The reference value for the ML-estimated volume per atom of Tl6TeI4 is 38.0 Å³. The reference value for the ML-estimated fundamental gap of Ba0.8Sr0.2IrO3 is 0.46 electron volts. The reference value for the ML-estimated volume per atom of Gd5Rh2Ga4 is 21.2 Å³. The reference value for the ML-estimated Debye temperature of Ni0.79Mo0.21 is 433 kelvin.